Machine-learning estimates, not calculations

- tetragonal SrTiO3 (I4/mcm), N on O's site next to interstitial Cl: ML-estimated HSE06 (remark: shallow levels aren't counted) E_c − ε(-2/-1) 0.62 eV